Estimated by a model fitted to DFT

At the ML-estimated HSE06 level, $\mathrm{Li_{Al}}$–$\mathrm{V_{O}}$ in α-alumina (remark: shallow levels aren't counted) shows a (+2/+1) double donor level below the conduction band of 7.54 eV.
According to surrogate HSE06, $\mathrm{Y_{Hf}}$–$\mathrm{V_{Hf}}$ in zircon-type hafnium silicate has an E$_{bind}$ (positive means attraction) for $\mathrm{Y_{Hf}}$′ + $\mathrm{V_{Hf}}^{••}$ → ($\mathrm{Y_{Hf}}$–$\mathrm{V_{Hf}}$)$^{•}$ of 0.45 eV.
At the surrogate HSE06 level, $\mathrm{Li_{Hf}}$–$\mathrm{Ti_{Hf}}$ in monoclinic hafnium oxide (space group P2$_{1}$/c, #14) shows an E$_{bind}$ (positive means attraction) for Fermi level at the host's own trapped hole's level of 0.09 eV.
At the ML-estimated HSE06 level, $\mathrm{Si_{N}}$–$\mathrm{Sr_{B}}$ in hexagonal boron nitride (remark: shallow levels aren't counted) shows a (+4/+3) transition level below the conduction band of 5.21 eV.
At the ML-estimated HSE06 level, $\mathrm{N_{O}}$–$\mathrm{Zr_{Zn}}$ in zinc oxide (remark: shallow levels aren't counted) shows a (+2/+1) double donor level above the valence band of 0.06 eV.
At the surrogate HSE06 level, $\mathrm{Pd_{i}}$ migration in cadmium telluride (+1 charge state) shows a migration barrier of 0.31 eV.
At the surrogate HSE06 level, a defect pair of vanadium replacing Si and Cl at an interstitial site in 4H-silicon carbide (remark: shallow levels aren't counted) shows a (+1/0) donor level above the valence band of 1.45 eV.
At the ML-HSE06 level, $\mathrm{Ta_{Al}}$–$\mathrm{Mn_{i}}$ in aluminum nitride shows an E$_{bind}$ (positive means attraction) for $\mathrm{Ta_{Al}}$′ + $\mathrm{Mn_{i}}^{×}$ → ($\mathrm{Ta_{Al}}$–$\mathrm{Mn_{i}}$)′ of 1.55 eV.
At the surrogate HSE06 level, $\mathrm{Cl_{i}}$–$\mathrm{Mn_{i}}$ in gallium nitride (remark: shallow levels aren't counted) shows a (+3/+2) triple donor level above the valence band of 0.79 eV.
At the ML-r²SCAN level, vacancy-mediated Ag diffusion on the Pt sublattice in platinum shows a migration barrier of 1.48 eV.
According to estimated HSE06, $\mathrm{Au_{Ge}}$–$\mathrm{N_{Ge}}$ in zincblende SiGe (space group F$\bar{4}$3m, #216) (compositionally ordered alloy) (remark: shallow levels aren't counted) has a (0/−1) acceptor level below the conduction band of 0.55 eV.
At the ML-estimated HSE06 level, $\mathrm{Nb_{Zr}}$–$\mathrm{W_{Zr}}$ in monoclinic zirconia (remark: shallow levels aren't counted) shows a (+3/+2) triple donor level above the valence band of 2.85 eV.
According to estimated HSE06, $\mathrm{P_{In}}$–$\mathrm{S_{O}}$ in bixbyite indium oxide (space group Ia$\bar{3}$, #206) (remark: shallow levels aren't counted) has a (+6/+4) transition level above the valence band of 0.53 eV.
According to ML-estimated r²SCAN, $\mathrm{Si_{i}}$ migration in InGaAs$_{2}$ (space group P$\bar{4}$m2, #115) (ordered zinc-blende, +4 charge state) has a migration barrier of 1.52 eV.
At the surrogate HSE06 level, $\mathrm{C_{Ga}}$–$\mathrm{Cl_{O}}$ in beta-gallium oxide (space group C2/m, #12) shows an E$_{bind}$ (positive means attraction) for $\mathrm{C_{Ga}}^{•}$ + $\mathrm{Cl_{O}}^{•}$ + 2 e⁻ → ($\mathrm{C_{Ga}}$–$\mathrm{Cl_{O}}$)$^{×}$ of 0.98 eV.
According to ML-estimated HSE06, $\mathrm{La_{Zr}}$–$\mathrm{Mn_{Hf}}$ in HZO (space group Pc, #7) (compositionally ordered alloy) (remark: shallow levels aren't counted) has a (−2/−3) triple acceptor level above the valence band of 3.09 eV.